Within ML-r²SCAN+rVV10, Tb₂Hf₂BiSbC in C2, #5 is found to have a shear sound velocity of 2.18 km s⁻¹.
Ba2CaPt in Cmcm was studied in ML-r²SCAN+rVV10, where its interband contribution to ε2 at 1.25 eV equals 20.9.